Neural-network predictions for possibly hypothetical materials (not calculations)

With an ML model of a calculation of effective masses (r2SCAN on HSE06's structure, without spin-orbit coupling), we obtain for Pb7ZnZr8O24 (No. 1) an average effective mass of holes of 1.57 m0.